LiAg(NO3)2 in C2/c was studied in ML-r²SCAN+SOC, where its conduction band spin-splitting energy equals 0 meV.
Within ML-r²SCAN+SOC, PuZr3O8 (plutonium zirconium oxide) in P1 is found to have a conduction band spin-splitting energy of 12 meV.
Within ML-r²SCAN+SOC, Na2MoI4O14 in C2/c is found to have a conduction band spin-splitting energy of 0 meV.
Within ML-r²SCAN+SOC, Rb4La3YS8 in R-3m is found to have a conduction band spin-splitting energy of 0 meV.
Cs3(GaH4)(Ga12H12) in P23 was studied in ML-r²SCAN+SOC, where its conduction band spin-splitting energy equals 1 meV.
RbTaBr6 (rubidium tantalum bromide) in R-3 was studied in ML-r²SCAN+SOC, where its conduction band spin-splitting energy equals 0 meV.
Within ML-r²SCAN+SOC, Cu3PSe2S2 in C2 is found to have a conduction band spin-splitting energy of 0 meV.
ZnSiSb2 in I-42d was studied in ML-r²SCAN+SOC, where its conduction band spin-splitting energy equals 1 meV.
Within ML-r²SCAN+SOC, La2YLuS6 (lanthanum yttrium lutetium sulfide) in C2/c is found to have a conduction band spin-splitting energy of 0 meV.
Within ML-r²SCAN+SOC, NaAgZr2F11 (sodium silver zirconium fluoride) in P-1 is found to have a conduction band spin-splitting energy of 0 meV.
Be12Si8BAsO24 in P-43m was studied in ML-r²SCAN+SOC, where its conduction band spin-splitting energy equals 0 meV.
Ra2BiScS5 (radium bismuth scandium sulfide) in Cmc21 was studied in ML-r²SCAN+SOC, where its conduction band spin-splitting energy equals 41 meV.